1. Mg3Pa2B2O11 (P1, triclinic): ML-r2SCANh (remark: without LO-TO splitting) ω_max(Γ) 1097 cm^-1
2. Li2ZnI4 (I-42m, tetragonal): ML-r2SCAN+rVV10 mean κ_lat at 300 K with no phonon–isotope scattering (r2SCAN phonon BTE) 1.10 W/m·K
3. Cr(110) deposited on baryte-structured BaSO4(100): ML-r2SCAN+rVV10 (remark: this method failed a lab check) W_sep 0.79 J/m2
4. Cs3IBr2F12 (Pmma, orthorhombic): ML-HSE06 estimated VBM–CBM gap 4.84 eV
5. Cs2CN2 (C2/m, monoclinic), (110)-oriented surface: ML-r²SCAN IP 2.71 eV
6. monolayer α-In2Se3 (tetrahedral In down) on ZrTe2: ML-r2SCAN+rVV10 with HSE06 band edges (remark: this method failed a lab check) Φ_Bn 1.02 eV
7. Na3LaN2 (P-3m1, trigonal), (10-12)-oriented surface: ML-r²SCAN IP 2.21 eV
8. CaSnSe2 (P4/nmm, tetragonal): ML-r2SCAN+rVV10 mean κ_lat at 300 K with no phonon–isotope scattering (r2SCAN phonon BTE) 2.61 W/m·K
9. RbH (Fm-3m, cubic), Ba replacing Rb (BaRb): ML-HSE06 (remark: further charges may be stable) (+1/0) charge transition level above the VBM 3.76 eV
10. LaFeO3 (R3c, rhombohedral), interstitial Cu atom (Cu(i)): an ML model of the study of a defect (r2SCAN, against HSE06's band edges) (remark: further charges may be stable) defect formation energy for a midgap Fermi level, minimized over the allowed atomic chemical potentials 3.00 eV
11. MgAu10Ga2 (Fmmm, orthorhombic), neutral Ga vacancy (VGa), under gallium-rich conditions: ML-r²SCAN ΔE_f 0.39 eV
12. Sr10As2S7 (P21/c, monoclinic), S-on-Sr antisite defect (SSr): ML-HSE06 (remark: further charges may be stable) (0/-1) charge transition level above the VBM 0.86 eV
13. Mg2CoTa2O8 (C2/c, monoclinic): ML-r2SCAN+U estimated VBM–CBM gap 3.54 eV
14. Ge6H24Ba2N2NiO24 (P-1): ML-r2SCAN+U+rVV10 average electron effective mass 0.53 mₑ
15. amorphous 50.5SiO2·39.6TiO2·9.9B2O3: ML-r2SCAN with HSE06's shift (remark: a learned potential made the glass; this method failed a lab check) estimated Tauc-plot optical bandgap 4.66 eV
16. KBaMg3Bi3 (P4/nmm, tetragonal): ML-r2SCAN+rVV10 (remark: without LO-TO splitting) ω_max(Γ) 262 cm^-1